## orthorhombic Sr3AlSn2 (010) surface (Pnma)
ML-r²SCAN results
surface energy σ: 0.58 J m-2

## orthorhombic Ca3In2As4 (100) surface (Pnnm)
ML-r²SCAN results
surface energy σ: 0.64 J m-2

## GaBi2SeCl2F5 (R-3m), (0001) surface
ML-r²SCAN results
surface energy σ: 0.09 J m-2

## monoclinic La2Sc3Sn4 (110) surface (P21/c)
ML-r²SCAN results
surface energy σ: 1.08 J m-2

## triclinic Co2MnSO2F6 (011) surface (P-1)
ML-r²SCAN results
surface energy σ: 0.33 J m-2

## tetragonal ordered ZnSe0.8Te0.2 (120) surface (I-4)
ML-r²SCAN results
surface energy σ: 0.41 J m-2

## KReCu (Imma), (011) surface
ML-r²SCAN results
surface energy σ: 0.40 J m-2

## trigonal Ba6Rh2Au (10-12) surface (P-31m)
ML-r²SCAN results
surface energy σ: 0.36 J m-2

## Mn6GeSi (Pm-3), (110) surface
ML-GGA-PBEsol results
surface energy σ: 2.71 J m-2

## monoclinic ordered HgAl2Ge0.5Sn0.5P4 (023) surface (Pm)
ML-r²SCAN results
surface energy σ: 0.77 J m-2

## rhombohedral Y2Fe3Ir (10-11) surface (R-3m)
ML-r²SCAN results
surface energy σ: 1.80 J m-2

## orthorhombic BaLaAg4 (015) surface (Pmmm)
ML-r2SCAN+rVV10 results
surface energy σ: 0.84 J m-2